- BiScO₃/Ba₀.₅Pb₀.₅Sn₀.₅Ti₀.₅O₃ heterostructure, (001) orientation, at the in-plane lattice constant of PbHf₀.₇₅Sn₀.₂₅O₃: an ML model of a dielectric-dependent hybrid with spin–orbit coupling (remark: this method failed a lab check) CBM of Ba₀.₅Pb₀.₅Sn₀.₅Ti₀.₅O₃ relative to BiScO₃ 0.16 eV
- BaTi₀.₅Ge₀.₅O₃/La₀.₅Bi₀.₅Ga₀.₂₅Sc₀.₇₅O₃ heterostructure, (001) orientation, at the in-plane lattice constant of LaScO₃: an ML model of a dielectric-dependent hybrid with spin–orbit coupling (remark: this method failed a lab check) CBM of La₀.₅Bi₀.₅Ga₀.₂₅Sc₀.₇₅O₃ relative to BaTi₀.₅Ge₀.₅O₃ 0.58 eV
- CaSnO₃/PbTi₀.₂₅Ge₀.₇₅O₃ heterostructure, (001) orientation, at the in-plane lattice constant of BaSn₀.₅Ti₀.₅O₃: an ML model of a dielectric-dependent hybrid with spin–orbit coupling (remark: this method failed a lab check) CBM of PbTi₀.₂₅Ge₀.₇₅O₃ relative to CaSnO₃ -0.53 eV
- BaHf0.5Ti0.5O3/BiSc0.5Lu0.5O3 on PrScO3(001): an ML model of a dielectric-dependent hybrid with spin–orbit coupling (remark: this method failed a lab check) CBM of BiSc₀.₅Lu₀.₅O₃ relative to BaHf₀.₅Ti₀.₅O₃ 0.29 eV
- LaSc₀.₂₅In₀.₇₅O₃/KTaO₃ heterostructure, (001) orientation, at the in-plane lattice constant of PbZr₀.₂₅Ti₀.₇₅O₃: an ML model of a dielectric-dependent hybrid with spin–orbit coupling (remark: this method failed a lab check) CBM of KTaO₃ relative to LaSc₀.₂₅In₀.₇₅O₃ -2.07 eV
- β-AlGaO3/β-Al0.75Ga1.25O3 on β-Al0.75In0.5Ga0.75O3(001): an ML model of a dielectric-dependent hybrid with spin–orbit coupling (remark: this method failed a lab check) CBM of β-Al₀.₇₅Ga₁.₂₅O₃ relative to β-AlGaO₃ -0.26 eV
- β-(In₀.₁₂₅Ga₀.₈₇₅)₂O₃/β-AlGaO₃ heterostructure, (001) orientation, at the in-plane lattice constant of β-Al₁.₂₅In₀.₂₅Ga₀.₅O₃: an ML model of a dielectric-dependent hybrid with spin–orbit coupling (remark: this method failed a lab check) CBM of β-AlGaO₃ relative to β-In₀.₂₅Ga₁.₇₅O₃ 1.15 eV
- β-Al1.5In0.5O3/β-Al1.25In0.5Ga0.25O3 on β-Al0.75Ga1.25O3(010): an ML model of a dielectric-dependent hybrid with spin–orbit coupling (remark: this method failed a lab check) CBM of β-Al₁.₂₅In₀.₅Ga₀.₂₅O₃ relative to β-Al₁.₅In₀.₅O₃ -0.45 eV
- β-Ga₂O₃/β-Al₀.₅In₀.₅GaO₃ heterostructure, (010) orientation, at the in-plane lattice constant of β-Ga₂O₃: an ML model of a dielectric-dependent hybrid with spin–orbit coupling (remark: this method failed a lab check) CBM of β-Al₀.₅In₀.₅GaO₃ relative to β-Ga₂O₃ -0.12 eV
- β-(Al₀.₇₅In₀.₂₅)₂O₃/β-Al₀.₅In₀.₂₅Ga₁.₂₅O₃ heterostructure, (001) orientation, at the in-plane lattice constant of β-Ga₂O₃: an ML model of a dielectric-dependent hybrid with spin–orbit coupling (remark: this method failed a lab check) CBM of β-Al₀.₅In₀.₂₅Ga₁.₂₅O₃ relative to β-Al₁.₅In₀.₅O₃ -0.59 eV
- KTa₀.₂₅Nb₀.₇₅O₃/BaSnO₃ heterostructure, (001) orientation, at the in-plane lattice constant of SrTiO₃: an ML model of a dielectric-dependent hybrid with spin–orbit coupling (remark: this method failed a lab check) CBM of BaSnO₃ relative to KTa₀.₂₅Nb₀.₇₅O₃ 0.30 eV
- LaAlO₃/PbTiO₃ heterostructure, (001) orientation, at the in-plane lattice constant of SrTiO₃: an ML model of a dielectric-dependent hybrid with spin–orbit coupling (remark: this method failed a lab check) CBM of PbTiO₃ relative to LaAlO₃ -1.95 eV